1. Sr-Ag-Sn compound Sr₄AgSn₁₂ (Im3̄m): ML-DFT (r2SCAN) fraction of daylight transmitted by a 10-nm-thick film 21.7 %
2. copper calcium fluoride (CuCaF₄) (C2/c), at T = 300 K: ML-DFT (r2SCAN) phonon frequency below which 90% of the heat is carried 224 1/cm
3. H21C10Br4N3 (P63/m): ML-r²SCAN+rVV10 shifted to the HSE06 gap direct-transition absorption coefficient α(589 nm) 0.0 per μm
4. Rb6Ca3As4 (Pnma): ML-DFT (r2SCAN) r²SCAN energy gap without spin-orbit interaction 1.29 eV